Within ML-HSE06+D3, C12P4N12BrF31 (P1) is found to have a predicted band gap of 5.43 eV.

LiMnGePo4 (Imma) was studied in ML-HSE06, where its predicted band gap equals 0.00 eV.